Formula & Symmetry & Method & Long-wavelength limit of the optical refractive index n_∞ \\
\hline
Cu2PtO4 & I41/a & ML-r2SCAN+U shifted to the HSE06 gap & 2.8 \\
calcium scandium oxide Ca₃Sc₄O₉ & R3 & ML-r2SCAN shifted to the HSE06 gap & 1.9 \\
TlBO₃ & Cc & ML-r2SCAN shifted to the HSE06 gap & 2.0 \\
Cs₆CrFe₂Ag₃O₉ & I4mm & ML-r2SCAN+U shifted to the HSE06 gap & 1.9 \\
cadmium scandium oxide CdSc₂O₄ & Imma & ML-r2SCAN shifted to the HSE06 gap & 2.0 \\
NASICON-type silver zirconium phosphate & - & ML-r2SCAN shifted to the HSE06 gap & 1.7 \\
Sb₃ICl₂O₃ & I4/mmm & ML-r2SCAN+rVV10 shifted to the HSE06 gap & 2.6 \\
barium magnesium selenide Ba₂MgSe₃ & Pnma & ML-r2SCAN+rVV10 shifted to the HSE06 gap & 2.2 \\
SeO3 & Pm & ML-r2SCAN shifted to the HSE06 gap & 1.8 \\
FrLa(SO₄)₂ & P2/c & ML-r2SCAN shifted to the HSE06 gap & 1.6 \\
LaGeIrO₆ & P3̄1c & ML-r2SCAN shifted to the HSE06 gap & 2.5 \\
Na2MgCrH7 & Imma & ML-r2SCAN+U shifted to the HSE06 gap & 1.8 \\
rubidium zirconium nickel oxide Rb₂ZrNiO₄ & P2/m & ML-r2SCAN+U shifted to the HSE06 gap & 1.9 \\
scandium tantalum niobium oxide Sc₂TaNbO₈ & P2/m & ML-r2SCAN shifted to the HSE06 gap & 2.1 \\
magnesium cobalt fluoride Mg₂Co₂F₁₁ & P2₁/m & ML-r2SCAN+U shifted to the HSE06 gap & 1.6 \\
Sb₂TeSe₂ & C2/m & ML-r2SCAN+rVV10 shifted to the HSE06 gap & 4.2 \\
lead cadmium plutonium oxide Pb₂CdPuO₆ & C2/m & ML-r2SCAN+U shifted to the HSE06 gap & 2.4 \\
iron silver bromide FeAgBr₄ & P4̄2c & ML-r2SCAN+rVV10 shifted to the HSE06 gap & 2.0 \\
LaScO2S & P4mm & ML-r2SCAN shifted to the HSE06 gap & 2.1 \\
H₂Sc(CO₃)(PO₄) & P2₁/m & ML-r2SCAN shifted to the HSE06 gap & 1.6 \\
Ac₂Be₂GeO₇ & P4̄2₁m & ML-r2SCAN shifted to the HSE06 gap & 1.8 \\
Y(OH)2Br & P21/m & ML-r2SCAN shifted to the HSE06 gap & 1.9 \\
sodium zinc indium hydride NaZnInH₆ & P3̄1c & ML-r2SCAN+U shifted to the HSE06 gap & 1.8 \\
Ra₄SbAsO & I4mm & ML-r2SCAN+rVV10 shifted to the HSE06 gap & 2.8 \\
cerium tungsten oxide CeWO₅ & C2/c & ML-r2SCAN shifted to the HSE06 gap & 2.2 \\
C5H5I9S6 & P-1 & ML-r2SCAN+rVV10 shifted to the HSE06 gap & 2.4 \\
hafnium tantalum molybdenum oxide HfTaMoO₆ & P3̄1c & ML-r2SCAN shifted to the HSE06 gap & 2.3 \\
barium bismuth gold telluride BaBiAuTe₃ & P2₁/m & ML-r2SCAN shifted to the HSE06 gap+SOC & 3.7 \\
Zn3InRhO6 & R3m & ML-r2SCAN shifted to the HSE06 gap & 2.1 \\
CaScSbO₆ & C2/c & ML-r2SCAN+U shifted to the HSE06 gap & 1.9 \\
aluminum tin tantalum oxide AlSnTaO₆ & P4̄2₁m & ML-r2SCAN+rVV10 shifted to the HSE06 gap & 2.0 \\
barium calcium arsenide BaCa₂As₂ & P3̄m1 & ML-r2SCAN+rVV10 shifted to the HSE06 gap & 2.6 \\